Approximate values from a learned model for possibly hypothetical materials:

| formula | space group | system | theory | remark | trap depth of the deepest defect level, relative to the nearest band edge [eV] |
|---|---|---|---|---|---|
| SiC | F-43m | Rh on Si's site | ML-r²SCAN, against HSE06's band edges | - | 0.72 |
| La2Eu2SiGe2O11 | P3m1 | O vacancy (V_{O}) | ML-r²SCAN, against HSE06's band edges | - | 0.84 |
| Tm3GaO6 | Cmc21 | Li interstitial (Li_{i}) | ML-r²SCAN, against HSE06's band edges | 4f levels left out | 0.69 |
| LaBiO3 | R3c | Si interstitial (Si_{i}) | ML-r²SCAN, against HSE06's band edges | - | 1.88 |